Machine-learning estimates, not calculations

{"compound": "m-HfO2", "system": "Ca–Mo complex (Ca(Hf)–Mo(Hf))", "method": "ML-estimated HSE06", "binding energy Eb for Ca(Hf)^2- + Mo(Hf)^+ -> (Ca(Hf)–Mo(Hf))^- (> 0 is attractive) [eV]": 0.65}
{"compound": "4H-SiC", "space_group": "P63mc", "system": "Ge on Si's site next to interstitial Ni", "method": "ML-estimated HSE06", "binding energy Eb for Fermi energy at the conduction band edge (> 0 is attractive) [eV]": 0.07}
{"compound": "rocksalt MgO", "system": "B–Cu complex (B(Mg)–Cu(Mg))", "method": "estimated HSE06", "binding energy Eb for B(Mg)^0 + Cu(Mg)^- -> (B(Mg)–Cu(Mg))^- (> 0 is attractive) [eV]": 0.83}
{"compound": "monoclinic ZrO2", "space_group": "P21/c", "system": "Ca on Zr's site next to interstitial vanadium (V, which isn't a vacancy)", "method": "estimated HSE06", "binding energy Eb for Ca(Zr)^2- + vanadium(i)^- -> (Ca(Zr)–vanadium(i))^3- (> 0 is attractive) [eV]": 0}
{"compound": "C", "space_group": "Fd-3m, cubic", "system": "Mg–Cl complex (Mg(C)–Cl(i))", "method": "ML-HSE06", "binding energy Eb for Fermi energy at mid-gap (> 0 is attractive) [eV]": 4.13}
{"compound": "bixbyite Sc2O3", "system": "Se incorporated on the O sublattice complexed with a vanadium interstitial defect", "method": "surrogate HSE06", "binding energy Eb for neutral pair from neutral constituents (> 0 is attractive) [eV]": 0.44}
{"compound": "HfZrO4", "space_group": "Pc, monoclinic", "system": "In–La complex (In(Hf)–La(Hf)), ordered mixed crystal", "method": "estimated HSE06", "binding energy Eb for In(Hf)^0 + La(Hf)^+ -> (In(Hf)–La(Hf))^+ (> 0 is attractive) [eV]": 0.91}
{"compound": "zincblende InP", "space_group": "F-43m, cubic", "system": "Ni–O complex (Ni(In)–O(P))", "method": "estimated HSE06", "binding energy Eb for Fermi energy at the conduction band edge (> 0 is attractive) [eV]": 0.6}
{"compound": "zincblende AlAs", "space_group": "F-43m, cubic", "system": "F–vacancy complex (F(As)–Vac(Al))", "method": "ML-HSE06", "binding energy Eb for F(As)^0 + Vac(Al)^2- -> (F(As)–Vac(Al))^2- (> 0 is attractive) [eV]": 2.09}
{"compound": "2H-MoS2", "space_group": "P63/mmc", "system": "Re on Mo's site next to Ta on Mo's site", "method": "ML-HSE06", "binding energy Eb for Re(Mo)^+ + Ta(Mo)^- -> (Re(Mo)–Ta(Mo))^0 (> 0 is attractive) [eV]": 0.36}
{"compound": "cubic In2O3", "system": "Na–Zr complex (Na(In)–Zr(In))", "method": "surrogate HSE06", "binding energy Eb for Na(In)^0 + Zr(In)^+ -> (Na(In)–Zr(In))^+ (> 0 is attractive) [eV]": 0.32}
{"compound": "α-quartz SiO2", "space_group": "P3221", "system": "C on Si's site next to Lu on Si's site", "method": "ML-estimated HSE06", "binding energy Eb for Fermi energy at mid-gap (> 0 is attractive) [eV]": 1.01}
{"compound": "wurtzite AlN", "space_group": "P63mc", "system": "Br on N's site next to Y on Al's site", "method": "ML-predicted HSE06", "binding energy Eb for Br(N)^0 + Y(Al)^0 -> (Br(N)–Y(Al))^0 (> 0 is attractive) [eV]": 0.33}
{"compound": "rutile (TiO2)", "system": "vacancy–Mn complex (Vac(O)–Mn(i))", "method": "surrogate HSE06", "binding energy Eb for Vac(O)^2+ + Mn(i)^4+ -> (Vac(O)–Mn(i))^6+ (> 0 is attractive) [eV]": 0.06}
{"compound": "wurtzite ZnO", "space_group": "P63mc", "system": "B on Zn's site next to Te on O's site", "method": "ML-HSE06", "binding energy Eb for Fermi energy at the valence band edge (> 0 is attractive) [eV]": 0.34}
{"compound": "sapphire (Al2O3)", "system": "Fe–P complex (Fe(Al)–P(Al))", "method": "ML-predicted HSE06", "binding energy Eb for Fe(Al)^- + P(Al)^2- -> (Fe(Al)–P(Al))^3- (> 0 is attractive) [eV]": 0.24}
{"compound": "c-Si", "system": "Se–Fe complex (Se(Si)–Fe(i))", "method": "ML-HSE06", "binding energy Eb for Se(Si)^+ + Fe(i)^0 -> (Se(Si)–Fe(i))^+ (> 0 is attractive) [eV]": 0.43}
{"compound": "zircon-type HfSiO4", "system": "C–F complex (C(O)–F(O))", "method": "ML-HSE06", "binding energy Eb for C(O)^2- + F(O)^- -> (C(O)–F(O))^3- (> 0 is attractive) [eV]": -0.24}
{"compound": "rutile GeO2", "space_group": "P42/mnm", "system": "Li on Ge's site next to Ti on Ge's site", "method": "surrogate HSE06", "binding energy Eb for Li(Ge)^- + Ti(Ge)^0 -> (Li(Ge)–Ti(Ge))^- (> 0 is attractive) [eV]": 0.35}
{"compound": "monoclinic Ga2O3", "system": "N–F complex (N(O)–F(i))", "method": "ML-predicted HSE06", "binding energy Eb for neutral pair from neutral constituents (> 0 is attractive) [eV]": 1.33}
{"compound": "zincblende ZnTe", "system": "Na–W complex (Na(Zn)–W(Zn))", "method": "ML-predicted HSE06", "binding energy Eb for neutral pair from neutral constituents (> 0 is attractive) [eV]": 1.32}
{"compound": "BN", "space_group": "F-43m, cubic", "system": "Si–F complex (Si(B)–F(i))", "method": "surrogate HSE06", "binding energy Eb for Fermi energy at mid-gap (> 0 is attractive) [eV]": 1.28}
{"compound": "beta-Si3N4", "system": "C–Ta complex (C(N)–Ta(Si))", "method": "ML-HSE06", "binding energy Eb for C(N)^- + Ta(Si)^0 -> (C(N)–Ta(Si))^- (> 0 is attractive) [eV]": 0.11}
{"compound": "rhombohedral LaAlO3", "space_group": "R-3c, rhombohedral", "system": "Mo–Mn complex (Mo(La)–Mn(i))", "method": "ML-HSE06", "binding energy Eb for Mo(La)^- + Mn(i)^- -> (Mo(La)–Mn(i))^2- (> 0 is attractive) [eV]": 1.97}
{"compound": "zinc-blende SiGe", "space_group": "F-43m", "system": "In on Ge's site next to Sb on Ge's site, an ordered alloy", "method": "surrogate HSE06", "binding energy Eb for Fermi energy at the valence band edge (> 0 is attractive) [eV]": 0.29}
{"compound": "2H-WSe2", "system": "Nb–Ta complex (Nb(W)–Ta(W))", "method": "ML-HSE06", "binding energy Eb for neutral pair from neutral constituents (> 0 is attractive) [eV]": -0.2}
{"compound": "zinc-blende GaSb", "space_group": "F-43m", "system": "Al on Ga's site next to Sn on Ga's site", "method": "ML-predicted HSE06", "binding energy Eb for Al(Ga)^0 + Sn(Ga)^+ -> (Al(Ga)–Sn(Ga))^+ (> 0 is attractive) [eV]": 0}
{"compound": "cubic Y2O3", "space_group": "Ia-3", "system": "interstitial H next to interstitial H", "method": "surrogate HSE06", "binding energy Eb for Fermi energy at the conduction band edge (> 0 is attractive) [eV]": -0.29}
{"compound": "zincblende GaAs", "system": "Si–Ta complex (Si(Ga)–Ta(Ga))", "method": "ML-predicted HSE06", "binding energy Eb for Fermi energy at mid-gap (> 0 is attractive) [eV]": -0.19}
{"compound": "alpha-GaN", "system": "Ti–Na complex (Ti(Ga)–Na(i))", "method": "surrogate HSE06", "binding energy Eb for Ti(Ga)^+ + Na(i)^+ -> (Ti(Ga)–Na(i))^2+ (> 0 is attractive) [eV]": -0.36}
{"compound": "InGaZnO4", "space_group": "P2/m, monoclinic", "system": "Sn–H complex (Sn(Ga)–H(i)), ordered mixed crystal", "method": "surrogate HSE06", "binding energy Eb for Fermi energy at the conduction band edge (> 0 is attractive) [eV]": -0.36}